At the ML-r2SCAN meta-GGA level, WTiCoNi (F$\bar{4}$3m, #216) shows a reflectance at 650 nm of 52.1 %.
According to ML-r2SCAN meta-GGA, Mg$_5$Au$_2$Zn (Pbam, #55) has a reflectance at 650 nm of 83.7 %.
At the ML-r2SCAN meta-GGA level, LaRuZn$_2$Ge (Imm2, #44) shows a reflectance at 650 nm of 54.2 %.
At the ML-r2SCAN meta-GGA level, SrMg$_2$Pt$_2$Sn$_2$ (R$\bar{3}$m, #166) shows a reflectance at 650 nm of 61.9 %.
At the ML-r2SCAN meta-GGA level, Mn$_5$Cu$_{15}$Ir$_4$Pt$_{12}$ (P1, #1) shows a reflectance at 650 nm of 64.5 %.
At the ML-r2SCAN meta-GGA level, Zr$_3$Ni$_6$Sn$_4$Pd$_2$ (I4$_1$md, #109) shows a reflectance at 650 nm of 51.0 %.
According to ML-r2SCAN meta-GGA, La$_2$Ag$_3$Sn$_2$ (R$\bar{3}$m, #166) has a reflectance at 650 nm of 52.3 %.
According to ML-r2SCAN meta-GGA, InRh5Al6 (Immm) has a reflectance at 650 nm of 54.0 %.